Learned estimates of DFT results for possibly hypothetical materials.

## amorphous Sb26Ge32Se18Te24
ML-r²SCAN+D3 results
remark: a learned potential made the glass
formation energy E_f: 0.00 eV atom⁻¹

## amorphous Si74Sc26 oxynitride with 17% N
ML-r²SCAN results
remark: a learned potential made the glass
formation energy E_f: -2.73 eV atom⁻¹

## amorphous 93.6SiO2-6.4Sc2O3 (mol%)
ML-r²SCAN results
remark: a learned potential made the glass
formation energy E_f: -2.99 eV atom⁻¹

## amorphous As66Si12Te22
ML-r²SCAN+D3 results
remark: a learned potential made the glass
formation energy E_f: 0.07 eV atom⁻¹

## amorphous 49.1Sc2O3-29.5Al2O3-21.4TiO2 (mol%)
ML-r²SCAN results
remark: a learned potential made the glass
formation energy E_f: -3.34 eV atom⁻¹

## amorphous Sb64Mg27Al9 oxide
ML-r²SCAN results
remark: a learned potential made the glass
formation energy E_f: -2.20 eV atom⁻¹

## amorphous 34.6La2O3-19.2Ta2O5-35.4SiO2-10.8TiO2 (mol%)
ML-r²SCAN results
remark: a learned potential made the glass
formation energy E_f: -3.34 eV atom⁻¹

## amorphous As14S79Se7
ML-r²SCAN+D3 results
remark: a learned potential made the glass
formation energy E_f: 0.03 eV atom⁻¹

## amorphous Sb5Si3S92
ML-r²SCAN+D3 results
remark: a learned potential made the glass
formation energy E_f: -0.03 eV atom⁻¹

## amorphous Al0.65Ga0.35O1.306N0.129
ML-r²SCAN results
remark: a learned potential made the glass
formation energy E_f: -2.64 eV atom⁻¹

## amorphous Ge20As30P50
ML-r²SCAN+D3 results
remark: a learned potential made the glass
formation energy E_f: -0.11 eV atom⁻¹

## amorphous 43SiO2-33TiO2-24SrO (mol%)
ML-r²SCAN results
remark: a learned potential made the glass
formation energy E_f: -3.11 eV atom⁻¹

## amorphous Ge0.78Hf0.22O1.742N0.172
ML-r²SCAN results
remark: a learned potential made the glass
formation energy E_f: -2.19 eV atom⁻¹

## amorphous Ge26Si11Sb12Se41Te10
ML-r²SCAN+D3 results
remark: a learned potential made the glass
formation energy E_f: -0.13 eV atom⁻¹

## amorphous Sb45Sc31Al24 oxide
ML-r²SCAN results
remark: a learned potential made the glass
formation energy E_f: -2.62 eV atom⁻¹

## amorphous 74GeO2-15.6Al2O3-10.4TiO2 (mol%)
ML-r²SCAN results
remark: a learned potential made the glass
formation energy E_f: -2.45 eV atom⁻¹

## amorphous 53.5Al2O3-42.5SiO2-3.9La2O3 (mol%)
ML-r²SCAN results
remark: a learned potential made the glass
formation energy E_f: -3.11 eV atom⁻¹

## amorphous 34.2Al2O3-33.6SiO2-32.2TiO2 (mol%)
ML-r²SCAN results
remark: a learned potential made the glass
formation energy E_f: -3.06 eV atom⁻¹

## amorphous 78.8GeO2-21.2Al2O3 (mol%)
ML-r²SCAN results
remark: a learned potential made the glass
formation energy E_f: -2.42 eV atom⁻¹

## amorphous Sb14Ga8As47Te31
ML-r²SCAN+D3 results
remark: a learned potential made the glass
formation energy E_f: 0.02 eV atom⁻¹

## amorphous Si55S35Se10
ML-r²SCAN+D3 results
remark: a learned potential made the glass
formation energy E_f: -0.36 eV atom⁻¹

## amorphous Sb32Si41Te27
ML-r²SCAN+D3 results
remark: a learned potential made the glass
formation energy E_f: 0.05 eV atom⁻¹

## amorphous Si0.47Mg0.37Lu0.16O1.166N0.256
ML-r²SCAN results
remark: a learned potential made the glass
formation energy E_f: -2.61 eV atom⁻¹

## amorphous As24Ge11Sb8Se57
ML-r²SCAN+D3 results
remark: a learned potential made the glass
formation energy E_f: -0.09 eV atom⁻¹